Estimated by a model fitted to DFT

When interstitial C [+4] in cuprite Cu2O is calculated with ML-estimated HSE06, the hopping barrier for long-range diffusion is 1.35 eV.
We ran surrogate HSE06 on Br_int in charge state -1 in ZnTe (F-43m) (zinc-blende) and found that its energy barrier for diffusion (excluding formation) is 0.97 eV.
We ran ML-estimated r2SCAN on Mo interstitial [+2] in BAs (zinc-blende) and found that its migration barrier is 2.47 eV.
When interstitial Mn atoms carrying total charge +3 in Sc2O3 (bixbyite) is calculated with surrogate r2SCAN, the diffusion barrier is 1.7 eV.